Surrogate-model predictions

According to ML-predicted HSE06, a complex of Cd substituting for Ga and Zn at a site normally held by Ga at nearest-neighbour separation in wurtzite GaN (P63mc) has a binding energy (positive if they attract) (Cd_Ga(+1) + Zn_Ga(0) → Cd_Ga–Zn_Ga(+1)) of 0.43 eV.
At the estimated HSE06 level, a complex of the silicon vacancy and a Li_i interstitial in 4H-SiC shows a stabilization energy of the pair in v_Si(-2) + Li_i(+1) → v_Si–Li_i(-1) of 3.35 eV.
At the ML-HSE06 level, Sb on the Zn sublattice and In at a site normally held by Zn side by side in wurtzite ZnO shows a defect-pair binding energy for In_Zn(+1) + Sb_Zn(+2) → In_Zn–Sb_Zn(+3) of -0.89 eV.
According to ML-estimated HSE06, substitutional C on the O sublattice paired with a Fe interstitial in β-Ga2O3 (C2/m) has a Fermi-level-dependent binding energy at mid-gap of -0.04 eV.
At the ML-estimated HSE06 level, vacancy-mediated C diffusion in In2O3 (Ia-3) (bixbyite, on O's site, paired with a vacancy of O, charge 0) shows a migration energy of 1.99 eV.
According to ML-predicted HSE06, a single Cu interstitial as a nearest neighbour of Sr occupying one Ge site in germanium (remark: shallow levels aren't counted) has an energy of the 0/-1 transition below the conduction band bottom of 0.4 eV.
At the ML-HSE06 level, cobalt substituting for silicon paired with interstitial hydrogen in diamond cubic Si (Fd-3m) (remark: shallow levels aren't counted) shows a +1/0 ionization level above the VBM of 0.05 eV.
At the ML-predicted r2SCAN level, substitutional Sr on the Al sublattice diffusing with a Al vacancy with charge -4 in wurtzite AlN shows an energy barrier for diffusion (excluding formation) of 2.9 eV.
At the ML-predicted HSE06 level, one I atom in place of a host O atom and P occupying one O site side by side in m-HfO2 (remark: shallow levels aren't counted) shows an energy of the +2/0 transition above the valence band top of 2.65 eV.
According to surrogate HSE06, one Cr atom in an interstitial position directly beside F at a site normally held by O in quartz-type GeO2 has an energy gain upon F_O(-1) + Cr_i(0) → F_O–Cr_i(-1) of 1.04 eV.
At the ML-HSE06 level, K substituting for Zr beside a Ga atom occupying a Zr site in HfZrO4 (Pc) (an ordered alloy) (remark: shallow levels aren't counted) shows a charge transition level (-2/-4) below the conduction band minimum of 3.36 eV.
According to ML-predicted HSE06, carbon replacing an aluminum atom next to a Co_i interstitial in α-Al2O3 (remark: shallow levels aren't counted) has a ε(+1/0) − E_V of 4.11 eV.
According to ML-estimated HSE06, Al substituting for Zr adjacent to Ba occupying one Zr site in monoclinic ZrO2 has a binding energy (positive if they attract) (between neutral defects) of 1.89 eV.
At the ML-HSE06 level, an extra Ni atom between lattice sites directly beside one Na atom in an interstitial position in zinc-blende GaP shows an energy lowering upon pairing, Na_i(+1) + Ni_i(+1) → Na_i–Ni_i(+2) of -0.27 eV.
According to ML-estimated HSE06, C on B's site next to interstitial K in h-BN (P63/mmc) has a pair binding energy (C_B(0) + K_i(+1) → C_B–K_i(+1)) of 0.3 eV.
At the ML-estimated HSE06 level, the Hf_Sc-Y_Sc complex in cubic Sc2O3 (Ia-3) shows a binding energy with pair and constituents neutral of 0.14 eV.